Estimates for ideal, clean interfaces

Pbcn V2C(111) on P63/mmc PtSb(10-11) by ML-predicted r2SCAN+rVV10 -> work of separation 3.4 J/m²
Ba2ZnSb2 (011)/rhombohedral LaAlO3 (10-14) junction by ML-predicted r2SCAN+rVV10 -> work of separation 1.1 J/m²
Ta3S2 (010)/LaCuOS (001) junction by ML-predicted r2SCAN+rVV10 (remark: this method failed a lab check: work of separation) -> work of separation 0.8 J/m²
CoSn (0001)/Cu3Au (100) junction by ML-predicted r2SCAN+rVV10 -> work of separation 3.4 J/m²
Nb3Sn (100)/Tb (10-10) junction by ML-predicted r2SCAN+rVV10 -> work of separation 2.9 J/m²
YCu5 (10-10)/Tl2O (0001) junction by ML-predicted r2SCAN+rVV10 (remark: this method failed a lab check: work of separation) -> work of separation 1.1 J/m²
rock-salt NbN (100)/CsPbCl3 (100) junction by ML-predicted r2SCAN+rVV10 (remark: this method failed a lab check: work of separation) -> work of separation 0.7 J/m²
SiGe (110)/SnSb2Te4 (0001) junction by ML-predicted r2SCAN+rVV10 -> work of separation 0.6 J/m²
film of NiAl (110) on rutile-structured TiO2 (100) by ML-predicted r2SCAN+rVV10 (remark: this method failed a lab check: a work of adhesion's change between two substrates) -> work of separation 0.8 J/m²
ScGe (111)/Sr2PdO3 (001) junction by ML-predicted r2SCAN+rVV10 (remark: this method failed a lab check: work of separation) -> work of separation 0.9 J/m²
tetragonal MoO2 (101)/Ar (110) junction by ML-predicted r2SCAN+rVV10 (remark: this method failed a lab check: work of separation) -> work of separation 0.3 J/m²
Sn (100)/YGa2 (11-20) junction by ML-predicted r2SCAN+rVV10 -> work of separation 1.5 J/m²